Estimates for ideal, clean interfaces

Calculations on cubic NdSe (100) on top of tetragonal PrOCl (001) with ML-predicted r2SCAN+rVV10 (remark: this method failed a lab check: work of separation) yield a work of separation of 0.79 J/m². With ML-predicted r2SCAN+rVV10, we obtain for Fd-3m LaNi2(110) on Fd-3m MgCu2(110) a work of separation of 3.1 J/m². Calculations on tetragonal Hf2Si (101) on top of cubic PbSe (100) with ML-predicted r2SCAN+rVV10 (remark: this method failed a lab check: work of separation) yield a work of separation of 1.91 J/m². Calculations on CsCl-type NdZn (100) on top of trigonal V6C5 (0001) with ML-predicted r2SCAN+rVV10 yield a work of separation of 3.81 J/m². With ML-predicted r2SCAN+rVV10, we obtain for P21/m MoTe2(001) on Pmn21 AgCd2GaS4(100) (remark: this method failed a lab check: work of separation) a work of separation of 0.32 J/m². With ML-predicted r2SCAN+rVV10, we obtain for cubic Laves phase YNi2 (110) on top of hexagonal TiSe (10-10) a work of separation of 2.19 J/m². Calculations on cubic Ir (111) on top of monoclinic NbTe2 (20-1) with ML-predicted r2SCAN+rVV10 yield a work of separation of 1.78 J/m². With ML-predicted r2SCAN+rVV10, we obtain for cubic VN (100) on top of cubic KBr (100) (remark: this method failed a lab check: work of separation) a work of separation of 0.35 J/m².